Rb₂Te₃ in Pnma, orthorhombic, Br at the Te position
functional: ML-r2SCAN+rVV10 with HSE06 band edges
remark: further charges may be stable
E(+/0) - E_VBM: 0.54 eV

Ca₄S₃Te in P3₁21, trigonal, temperature: 300
functional: ML-DFT-r2SCAN
Tr(κ_L)/3 of the isotopically pure material at room temperature (BTE, r2SCAN functional): 2.87 W/(m·K)